These calculated values have been blurred a little, so none is exact

Q: What does approximate DFT-r2SCAN give for interstitial chlorine diffusion in bixbyite In₂O₃ (charge state +1)?
A: The E_mig for 3D diffusion is 1.41 eV.

Task: estimate the approximate DFT-r2SCAN result for interstitial tin diffusion in tetragonal SrTiO₃ (charge state +4).
Answer: E_mig for 3D diffusion 2.22 eV